Surrogate-model predictions

{"formula": "theta-Al2O3", "sg": "C2/m", "case": "Mo replacing an Al atom paired with Te in place of one O atom", "xc": "estimated HSE06", "remark": "shallow levels aren't counted", "ε(+2/+1) − E_V [eV]": 2.08}
{"formula": "SiC", "case": "Co(i) with charge +3, 3C", "xc": "ML-estimated HSE06", "diffusion barrier [eV]": 3.71}
{"formula": "β-Ga2O3", "case": "one Al atom in place of a host Ga atom as a nearest neighbour of an interstitial C atom", "xc": "ML-estimated HSE06", "association energy for Al_Ga(0) + C_i(+1) → Al_Ga–C_i(+1) [eV]": -0.02}
{"formula": "α-GaN", "case": "In on Ga's site next to Na on Ga's site", "xc": "surrogate HSE06", "remark": "shallow levels aren't counted", "transition level for +1/0 relative to the VBM [eV]": 0.11}
{"formula": "SiGe, ordered as zinc blende (the real alloy is random)", "case": "Cu_i-Cu_i pair", "xc": "estimated HSE06", "complex binding energy with E_F at the valence band's top [eV]": -0.05}
{"formula": "beta-Si3N4", "sg": "P63/m", "case": "phosphorus on the nitrogen site next to substitutional tin on the silicon sublattice", "xc": "estimated HSE06", "binding energy (positive if they attract) (between neutral defects) [eV]": 0.18}
{"formula": "2H-MoS2", "sg": "P63/mmc", "case": "nearest-neighbor pair of interstitial Li and P replacing a S atom", "xc": "surrogate HSE06", "binding energy with pair and constituents neutral [eV]": 2.02}
{"formula": "monoclinic HfO2", "case": "B on Hf's site next to interstitial C", "xc": "estimated HSE06", "defect-pair binding energy for B_Hf(-2) + C_i(-2) → B_Hf–C_i(-4) [eV]": 1.09}
{"formula": "monoclinic ZrO2", "case": "+2 state of interstitial Ru", "xc": "estimated HSE06", "migration barrier [eV]": 3.56}
{"formula": "quartz (SiO2)", "sg": "P3221", "case": "C_O-Be_i pair", "xc": "estimated HSE06", "remark": "shallow levels aren't counted", "ε(0/-1) above the valence band maximum [eV]": 6.92}
{"formula": "zinc-blende GaAs", "sg": "F-43m", "case": "one Al atom in place of a host Ga atom adjacent to Si on the As sublattice", "xc": "ML-estimated HSE06", "remark": "shallow levels aren't counted", "thermodynamic 0/-1 level above the valence band [eV]": 0.01}
{"formula": "InGaZnO4", "sg": "P2/m", "case": "nearest-neighbor pair of tantalum at an indium site and antimony replacing a gallium atom, an ordered alloy", "xc": "ML-estimated HSE06", "remark": "shallow levels aren't counted", "thermodynamic charge transition level (+3/+2) from the valence band [eV]": 2.87}
{"formula": "quartz-type GeO2", "case": "C on Ge's site next to Zr on Ge's site", "xc": "estimated HSE06", "binding energy (positive if they attract) (C_Ge(+1) + Zr_Ge(0) → C_Ge–Zr_Ge(+1)) [eV]": 0.81}
{"formula": "In0.5Ga0.5As, with In and Ga in alternate (001) planes (the real alloy is mostly random)", "case": "Li in interstitial configuration in charge state +1", "xc": "surrogate r2SCAN", "diffusion barrier [eV]": 0.48}
{"formula": "BN", "case": "-4 state of Ba_B with a neighbouring V_B, zinc-blende", "xc": "ML-predicted HSE06", "rate-limiting migration barrier [eV]": 3.9}
{"formula": "C", "sg": "Fd-3m", "case": "K migration by the vacancy mechanism, diamond-cubic, on C's site, paired with a vacancy of C, charge -1", "xc": "surrogate r2SCAN", "migration barrier [eV]": 8.2}
{"formula": "BeO", "case": "interstitially diffusing P in charge state +3, wurtzite", "xc": "estimated r2SCAN", "activation energy for migration [eV]": 2.15}
{"formula": "bulk 2H-WSe2", "case": "Br_i(+1)", "xc": "ML-predicted r2SCAN", "migration barrier [eV]": 0.85}
{"formula": "hexagonal La2O3", "sg": "P-3m1", "case": "Be_La substitution paired with interstitial Cu", "xc": "estimated HSE06", "remark": "shallow levels aren't counted", "transition level above valence band (+2/+1) [eV]": 0.97}
{"formula": "GaP", "sg": "F-43m", "case": "interstitially diffusing Sb in charge state -1, zinc-blende", "xc": "ML-r2SCAN", "activation energy for migration [eV]": 0.88}
{"formula": "c-indium oxide", "case": "C interstitial defect adjacent to a vanadium interstitial defect", "xc": "ML-HSE", "remark": "shallow levels aren't counted", "donor level (0/+1) above Ev [eV]": 2.51}
{"formula": "ZnTe", "sg": "F-43m", "case": "single Be interstitial adjacent to one Ni atom in an interstitial position", "xc": "ML-HSE06", "energy released by the reaction Be_i(+2) + Ni_i(0) → Be_i–Ni_i(+2) [eV]": 0.21}
{"formula": "Hf0.5Zr0.5O2 in hafnia's polar orthorhombic form, with Hf and Zr in alternate (001) planes", "case": "complex of a hafnium atom at an interstitial site and an extra, interstitial nitrogen atom", "xc": "ML-predicted HSE06", "remark": "shallow levels aren't counted", "position of the +6/+5 level above the VBM [eV]": 1.15}
{"formula": "cubic InP", "sg": "F-43m", "case": "nearest-neighbour configuration of C occupying one P site and interstitial Cr", "xc": "ML-HSE06", "remark": "shallow levels aren't counted", "+1/0 ionization level above the VBM [eV]": 0.83}